{"compound": "Nb₂Ce₆Ba₁₈S", "space_group": "P2/c", "method": "ML-DFT-r2SCAN", "interband ε2 (0.75 eV)": 36}
{"compound": "BiPd₉Zr₂", "space_group": "Immm", "method": "ML-DFT-r2SCAN", "interband ε2 (0.75 eV)": 35}
{"compound": "RhIrCuZn₃Hf₃", "space_group": "P-42m", "method": "ML-DFT-r2SCAN", "interband ε2 (0.75 eV)": 48}
{"compound": "La7CoSi3NiRu", "space_group": "I4/mmm", "method": "ML-DFT-r2SCAN", "interband ε2 (0.75 eV)": 33}
{"compound": "Rh₂CoCa", "space_group": "P4/mmm", "method": "ML-DFT-r2SCAN", "interband ε2 (0.75 eV)": 47}
{"compound": "Zn₅Cu₆Mg", "space_group": "Cmmm", "method": "ML-DFT-r2SCAN", "interband ε2 (0.75 eV)": 13}
{"compound": "MgLa₄", "space_group": "I4/mmm", "method": "ML-DFT-r2SCAN", "interband ε2 (0.75 eV)": 50}
{"compound": "AlAu₂Cu₂YSc₂", "space_group": "P-4m2", "method": "ML-DFT-r2SCAN", "interband ε2 (0.75 eV)": 48}
{"compound": "Al₅Ag₂Ca", "space_group": "Immm", "method": "ML-DFT-r2SCAN", "interband ε2 (0.75 eV)": 26}
{"compound": "Al₁₆Ru₉La₂", "space_group": "Immm", "method": "ML-DFT-r2SCAN", "interband ε2 (0.75 eV)": 42}
{"compound": "SnPdZr₂", "space_group": "P2₁/m", "method": "ML-DFT-r2SCAN", "interband ε2 (0.75 eV)": 40}
{"compound": "Ta₉Si₃Ru₁₀Rh₂", "space_group": "P2", "method": "ML-DFT-r2SCAN", "interband ε2 (0.75 eV)": 32}